Estimates for ideal, clean interfaces

ML-estimated r2SCAN+rVV10 gives Fddd TiSi2(010) on P63/mmc MoS2(0001) (remark: this method failed a lab check: work of separation) a W_sep of 0.5 J/m^2.